Estimated by a model fitted to DFT

Formula  Symmetry  Case  Method  Remark  Result
monoclinic HfO2  P21/c, No. 14  C replacing Hf paired with Si replacing Hf  ML-HSE06  -  binding energy for (C_Hf–Si_Hf)[4-] from C_Hf[2-] + Si_Hf[2-] (isolated defects minus complex) 0.91 eV
C-type O3Sc2  -  Ta replacing Sc paired with an interstitial Mn atom  ML-HSE06  -  binding energy for (Ta_Sc–Mn_i)[4+] from Ta_Sc[2+] + Mn_i[2+] (isolated defects minus complex) -0.9 eV
bixbyite In2O3  Ia-3, No. 206  diffusion of interstitial H, charge state +1  ML-estimated r2SCAN  -  migration barrier 0.94 eV
diamond-cubic Si  Fd-3m, No. 227  diffusion of the F_Si-V_Si complex, charge state +1  surrogate r2SCAN  -  migration barrier 2.23 eV
diamond-cubic Ge  Fd-3m, No. 227  substitutional P dopant paired with a substitutional Te dopant  ML-estimated HSE06  -  binding energy for EF = Ev + Eg/2 (isolated defects minus complex) -0.41 eV
4H-CSi  P63mc, No. 186  Al replacing Si paired with Ti replacing C  ML-HSE06  shallow levels aren't counted  (+/0) defect level below the bottom of the conduction band 2.13 eV
wurtzite GaN  P63mc, No. 186  Sc replacing Ga paired with Ti replacing Ga  ML-predicted HSE06  -  binding energy for (Sc_Ga–Ti_Ga)[+] from Sc_Ga[0] + Ti_Ga[+] (isolated defects minus complex) 0.13 eV
beta-Ga2O3  C2/m  Si on Ga's site next to Y on Ga's site  surrogate HSE06  -  binding energy for neutral pair from neutral constituents (isolated defects minus complex) 0.1 eV